Within ML-r2SCAN, a dilute Ru solute in Fe (P63/mmc) is found to have an enthalpy of solution from the pure element of 0.17 eV.
Within ML-r2SCAN, Rh in dilute solid solution in niobium (Im-3m, No. 229) is found to have an enthalpy of solution from the pure element of -1.41 eV.
W in dilute solid solution in ruthenium (P6_3/mmc, No. 194) was studied in ML-r2SCAN, where its enthalpy of solution from the pure element equals -0.19 eV.
Within ML-r2SCAN, Si in dilute solid solution in lanthanum (P6_3/mmc, No. 194) is found to have an enthalpy of solution from the pure element of -1.04 eV.
Ag in dilute solid solution in molybdenum (Im-3m, No. 229) was studied in ML-r2SCAN, where its enthalpy of solution from the pure element equals 1.98 eV.
Within ML-r2SCAN, In in dilute solid solution in A15 tungsten is found to have an enthalpy of solution from the pure element of 1.91 eV.
Within ML-r2SCAN, a dilute Ga solute in Al (P63/mmc) is found to have an enthalpy of solution from the pure element of 0.36 eV.
Within ML-r²SCAN+rVV10, a dilute Al solute in Mg (P63/mmc) is found to have an enthalpy of solution from the pure element of -0.01 eV.
Sn in dilute solid solution in antimony (R-3m, No. 166) was studied in ML-r²SCAN+rVV10, where its enthalpy of solution from the pure element equals 0.05 eV.
Within ML-r2SCAN, a dilute Sn solute in Ti (P63/mmc) is found to have an enthalpy of solution from the pure element of -1.10 eV.
Within ML-r2SCAN, a dilute Ru solute in Au (Fm-3m) is found to have an enthalpy of solution from the pure element of 1.41 eV.
Within ML-r2SCAN, Si in dilute solid solution in zirconium (P6/mmm, No. 191) is found to have an enthalpy of solution from the pure element of -0.95 eV.